To the reader: each result here is what a machine-learned model estimates the named functional would give, not a calculation or measurement. Some random noise has been added.

Within the ML-estimated r2SCAN+rVV10 approximation, the relaxed work of separation (cost per unit area of detaching the film, with the impurity on the more favourable face) for the Ru(0001)/tugarinovite-type MoO2(100) stack with 11.0 C atoms per square nanometre between the layers (remark: this method has passed no lab check, and failed one on pairs that react) takes the value about 1.65 J/m².
The interface segregation energy for substitutional C on the Ge site at the Zr5Si3/Ge(110) interface (remark: an idealized interface), according to ML-estimated r2SCAN, is -0.9 eV.
[ML-estimated HSE06] The neutral complex binding energy for the nearest-neighbour pair of one Ag atom in an interstitial position and Ag at an interstitial site in SiGe, ordered as zinc blende (the real alloy is random) is 0.8 eV.
Question: For Cl substituting for O directly beside one Sb atom in place of a host O atom in θ-Al2O3 (remark: all defects neutral), what is the pairwise binding energy in ML-estimated HSE06? Answer: about 1.70 eV.
With ML-estimated r2SCAN, the interface segregation energy (lowest-energy interface site minus semiconductor bulk site) for one Cl atom in an interstitial position at the boundary between Si(110) and a film of HfMo2 (relaxed from COD 1522747) (remark: an idealized interface) is -4.6 eV.
With ML-estimated HSE06, the total neutral-cluster binding energy for a single SeP3V defect in germanium is 6.36 eV.
Property: relaxed work of separation (cost per unit area of detaching the film, with the impurity on the more favourable face); system: Pt(001) deposited over 7.0e14 atoms/cm² of Si on fluorite-type SrF2(111) (remark: not checked against measurements); ML-estimated r2SCAN value: 0.4 J/m².
